# Properties predicted by machine learning for known or invented materials

When AgLaO4Pd [Imma] is calculated with ML-r2SCAN + SOC, the valence-band spin-splitting energy is 0.00 meV.
When Gd2MoPt2Si [Pm-3m] is calculated with ML-r2SCAN meta-GGA, the ΔE_f with SOC is -0.82 eV per atom.
We ran ML-r2SCAN shifted to the HSE06 gap on C6H20BGaO [P-1] and found that its estimated optical absorption onset relative to E_g is 0.164 eV.
When europium(III) molybdate [P2_1/c] is calculated with ML-r2SCAN meta-GGA, the elastic stiffness C12 is 38 GPa.
When Cu2La4Sn5 [C2/m] is calculated with ML-r2SCAN meta-GGA, the universal anisotropic index is 0.38.
When F3K2Tl [C2/m] is calculated with ML-r2SCAN + SOC, the conduction-band spin-splitting coefficient α is 0.0000 eV Å.
We ran ML-r2SCAN meta-GGA on CaGeNiO6 [P-31c] and found that its slope of ln(magnetic moment) vs. ln(volume) is 0.34.
We ran ML-r2SCAN+rVV10 on Ca3Sb4Zr5 [I4/mmm] and found that its absorption cross section per unit volume of a small sphere in water from 400 to 700 nm is 15.0 μm²/μm³.
We ran ML-r2SCAN meta-GGA on horváthite-(Y) (CF2NaO3Y) and found that its r2SCAN E_g w/o SOC is 6.10 eV.
We ran ML-r2SCAN+rVV10 on Be2CsRbTe4Tl2 [C2/m] and found that its cohesive energy is 3.09 eV per atom.
When CF6NS3Sb [P-1] is calculated with ML-r2SCAN+rVV10 and HSE06, the sub-gap reflectivity R is 0.077.
When C12H10CoN4O6Ge2 [P-1] is calculated with ML-r2SCAN+rVV10, the m_dh* is 14.1 m0.
We ran ML-r2SCAN meta-GGA on Cu2O6Sr3Zn [Cm] and found that its vibrational free energy at 1000 K is -286 meV per atom.
When C2H6F8O3Pb [P2_1/c] is calculated with ML-r2SCAN + SOC, the conduction-band spin-splitting coefficient α is 0.0000 eV Å.
When BeCl3F5O3Sn6 [Cmme] is calculated with ML-r2SCAN meta-GGA, the mean LO phonon frequency ω_LO is 30.7 meV.
When YCuAs4Ru2O16 [P212121] is calculated with ML-r2SCAN meta-GGA, the estimated volume deformation potential of the minimum direct band gap is -0.09 eV.